# ML estimates for materials that may not exist

CuNi5BiPd5 [Im-3m] was studied in ML-r2SCAN, where its rigidity modulus equals 54 GPa.
Within ML-r2SCAN+rVV10, VOCl3 [Pc] is found to have a rigidity modulus of 7.0 GPa.